Task: estimate the ML model of a dielectric-dependent hybrid + spin-orbit coupling result for the KTa0.5Sb0.5O3–BiAl0.5Y0.5O3 heterointerface, pseudomorphic on SrTiO3(001) (remark: this method failed a lab check).
Answer: valence band step from the second layer to the first layer -1.1 eV

Task: estimate the ML model of a dielectric-dependent hybrid + spin-orbit coupling result for the CaSnO$_{3}$/BiInO$_{3}$ interface, pseudomorphic on Ba$_{0.5}$Sr$_{0.5}$Hf$_{0.75}$Ti$_{0.25}$O$_{3}$(001) (remark: this method failed a lab check).
Answer: valence band step from the second layer to the first layer -1.5 eV

Task: estimate the ML model of a dielectric-dependent hybrid + spin-orbit coupling result for the CaZr$_{0.75}$Hf$_{0.25}$O$_{3}$/KTaO$_{3}$ interface, pseudomorphic on Ba$_{0.5}$Pb$_{0.5}$Sn$_{0.5}$Ti$_{0.5}$O$_{3}$(001) (remark: this method failed a lab check).
Answer: valence band step from the second layer to the first layer -0.3 eV

Task: estimate the ML model of a dielectric-dependent hybrid + spin-orbit coupling result for BiScO3/SrHfO3 on PbSnO3(001) (remark: this method failed a lab check).
Answer: valence band step from the second layer to the first layer 1.2 eV

Q: What does an ML model of a dielectric-dependent hybrid + spin-orbit coupling give for the Ba$_{0.5}$Pb$_{0.5}$Hf$_{0.25}$Sn$_{0.75}$O$_{3}$/LaScO$_{3}$ interface, pseudomorphic on PbZrO$_{3}$(001) (remark: this method failed a lab check)?
A: The valence band step from the second layer to the first layer is 0.1 eV.

Task: estimate the ML model of a dielectric-dependent hybrid + spin-orbit coupling result for KNb0.75Sb0.25O3/Ba0.5Sr0.5TiO3 on LaInO3(001) (remark: this method failed a lab check).
Answer: valence band step from the second layer to the first layer -0.3 eV

Task: estimate the ML model of a dielectric-dependent hybrid + spin-orbit coupling result for the SrTiO$_{3}$/LaSc$_{0.75}$Y$_{0.25}$O$_{3}$ interface, pseudomorphic on SrTiO$_{3}$(001) (remark: this method failed a lab check).
Answer: valence band step from the second layer to the first layer 0.2 eV

Q: What does an ML model of a dielectric-dependent hybrid + spin-orbit coupling give for Ba0.5Pb0.5TiO3/KNbO3 on LaScO3(001) (remark: this method failed a lab check)?
A: The valence band step from the second layer to the first layer is 0.5 eV.